# Approximate values from a learned model

CuPd(110) on V-ended VB2(0001) (aluminium diboride structure) by ML-r2SCAN+rVV10 (remark: this method failed a lab check) => Wad (capped at 2γ_metal) 3.9 J m⁻²